Rough figures, taken from calculations and perturbed at random

According to approximate r²SCAN, N migration by the vacancy mechanism in Al2O3 (space group R-3c) (corundum, on O's site, paired with a vacancy of O, charge -1) (remark: At the highest saddle the closed shell isn't the lowest electronic state) has an energy barrier for three-dimensional migration of 5.09 eV.